Learned estimates of DFT results.

ThRbKB2O6 in P-4; ML-hybrid DFT (HSE06); estimated electronic band gap 5.8 eV
PtIn2 on 4H-SiC(0001); ML-DFT (r2SCAN); energy per unit interface area 1.8 J/m^2